Machine-learning estimates for materials that may not exist (not first-principles results)

SrCa3Mn2O8 (space group P4mm) by ML-r2SCAN+U and HSE06 -> static dielectric constant ε0 23
Na2CrO4 (space group C2221) by ML-r2SCAN -> static dielectric constant ε0 6.3
Y₆AlTlCu₂Te₁₂ (space group I-42d) by ML-HSEsol -> static dielectric constant ε0 20
Al3Cd5Ga2Te5As5 (space group P-1) by ML-HSE06 -> static dielectric constant ε0 11
Sr₄BiNTe (space group I4mm) by ML-r2SCAN and r2SCAN+rVV10 -> static dielectric constant ε0 18
HgBe₃O₄ (space group I-4m2) by ML-r2SCAN and r2SCAN+rVV10 -> static dielectric constant ε0 12
ZnAlAsSe (space group R3m) by ML-r2SCAN and r2SCAN+rVV10 -> static dielectric constant ε0 10
La₄MgGa₂SiS₁₂ (space group R-3) by ML-r2SCAN -> static dielectric constant ε0 20
Ba3RaNb2Cr2O12 (space group C2/m) by ML-r2SCAN+U and HSE06 -> static dielectric constant ε0 32
BaBi₂O₄ (space group C2/c) by ML-r2SCAN+U and HSE06 -> static dielectric constant ε0 15
Sn3O2Br2 (space group P21/m) by ML-r2SCAN0 -> static dielectric constant ε0 17
Ra₂Y₂Hf₂Si₂O₁₃ (space group P-1) by ML-r2SCAN0 -> static dielectric constant ε0 14
AlNb₃O₉ (space group C2/c) by ML-r2SCAN -> static dielectric constant ε0 8
GaSi₃C₃N (space group R-3) by ML-r2SCAN -> static dielectric constant ε0 11
ZrN2O5 (space group P2) by ML-r2SCAN -> static dielectric constant ε0 9
cobalt(II) pyroarsenate (space group P-1) by ML-r2SCAN+U and HSE06 -> static dielectric constant ε0 10
Mg2Fe2O5 (space group Cmcm) by ML-r2SCAN and HSE06 -> static dielectric constant ε0 18
Ba₃ZnON₂ (space group P4/mmm) by ML-PBEsol+U -> static dielectric constant ε0 52
Ti2Mn4O9 (space group P-3c1) by ML-r2SCAN+U, with HSE06's ε∞ -> static dielectric constant ε0 23
FeBAs₂O₆ (space group C2/c) by ML-r2SCAN+U and HSE06 -> static dielectric constant ε0 9
Ba₆Bi₂La₄O₁₅ (space group P2/c) by ML-r2SCAN -> static dielectric constant ε0 29
Ca3GaFe7O15 (space group F-43m) by ML-r2SCAN+U and HSE06 -> static dielectric constant ε0 14
Sr₂Ti₃O₈ (space group C2/m) by ML-r2SCAN+U and HSE06 -> static dielectric constant ε0 52
LiCa3Zr3TaO12 (space group P21) by ML-PBE0 -> static dielectric constant ε0 35